Surrogate-model predictions

[ML-r2SCAN] zinc-blende ZnTe, Sn_Zn–V_Zn pair in charge state -2: migration barrier = 1.46 eV
[ML-r2SCAN] Cu2O in Pn-3m, migration of interstitial chromium, cuprite, charge +2: diffusion barrier = 0.61 eV
[estimated r2SCAN] zinc-blende GaP, mobile interstitial S in the +1 charge state: kinetic barrier to long-range diffusion = 1.27 eV
[ML-estimated r2SCAN] 3C-SiC, In_Si–V_Si pair with charge -2: rate-limiting migration barrier = 4.03 eV
[ML-r2SCAN] TiSi2, Au_Si-V_Si pair, C54: migration energy = 1.31 eV
[ML-HSE06] GeO2 in P42/mnm, In interstitial, q = +3, rutile: rate-limiting migration barrier = 0.58 eV
[ML-r2SCAN] α-quartz SiO2, As substituting O and migrating via a O vacancy carrying total charge +1: migration barrier = 3.99 eV
[surrogate r2SCAN] ZnSe in F-43m, Re_Zn + V_Zn complex [0], zinc-blende: migration barrier = 1.92 eV
[surrogate r2SCAN] ZnO in P63mc, Ge on the Zn site paired with a Zn vacancy [0], wurtzite: diffusion barrier = 1.89 eV
[ML-predicted r2SCAN] In2O3 in Ia-3, interstitial C diffusion, bixbyite, charge -2: migration enthalpy = 2.09 eV
[surrogate r2SCAN] MoS2 in P63/mmc, Sc migration by the interstitial mechanism, bulk 2H, charge +1: activation energy for migration = 1.42 eV
[ML-r2SCAN] orthorhombic YF3, 0 state of mobile interstitial Ge: diffusion barrier = 0.66 eV